Machine-learning estimates, not calculations

Calculations on SmRh(110) (Pm$\bar{3}$m) covered by PtGe$_{2}$(010) (Pnnm) with estimated r2SCAN+rVV10 yield a separation work of 2.52 J/m².
With estimated r2SCAN+rVV10, we obtain for TiN(001) in contact with YAlO$_{3}$(001) (remark: this method failed a lab check: a work of adhesion's change between two substrates) an ideal work of separation (W$_{sep}$) of 1.49 J/m².
With estimated r2SCAN+rVV10, we obtain for LiCl(100) (Fm$\bar{3}$m) covered by Sb(0001) (R$\bar{3}$m) (remark: this method failed a lab check: work of separation) a separation work of 0.26 J/m².
Calculations on Ru$_{2}$B$_{3}$(10$\bar{1}$2) (P6$_{3}$/mmc) covered by MoB$_{2}$(10$\bar{1}$1) (R$\bar{3}$m) with estimated r2SCAN+rVV10 yield a separation work of 5.46 J/m².
With estimated r2SCAN+rVV10, we obtain for Pm-3m NiAl(110) on Fm-3m LiI(100) (remark: this method failed a lab check: work of separation) a separation work of 0.33 J/m².
Calculations on Cu(110) (Fm$\bar{3}$m) covered by Pd(100) (Fm$\bar{3}$m) with estimated r2SCAN+rVV10 yield a separation work of 3.6 J/m².
Calculations on Pt(001) on Ta2C(0001) (anti-CdI2 structure) with estimated r2SCAN+rVV10 (remark: this method has passed no lab check, and failed one on pairs that react) yield an ideal work of separation (W$_{sep}$) of 6.9 J/m².
With estimated r2SCAN+rVV10, we obtain for Sr$_{2}$Nb$_{2}$O$_{7}$(010) (Cmc2$_{1}$) covered by YSe(100) (Fm$\bar{3}$m) (remark: this method failed a lab check: work of separation) a separation work of 1.29 J/m².
With estimated r2SCAN+rVV10, we obtain for CoSn$_{2}$(100) (I4/mcm) covered by TaP(101) (I4$_{1}$md) a separation work of 1.91 J/m².
With estimated r2SCAN+rVV10, we obtain for P63/mmc Mg(10-10) on R-3 CaSnF6(11-20) (remark: this method failed a lab check: work of separation) a separation work of 2.45 J/m².
With estimated r2SCAN+rVV10, we obtain for Sr$_{3}$SiO(001) (Pnma) covered by Ir(111) (Fm$\bar{3}$m) (remark: this method failed a lab check: work of separation) a separation work of 2.32 J/m².
With estimated r2SCAN+rVV10, we obtain for Pt(111) in contact with Y-terminated YB$_{2}$(11$\bar{2}$1) (remark: this method has passed no lab check, and failed one on pairs that react) an ideal work of separation (W$_{sep}$) of 4.35 J/m².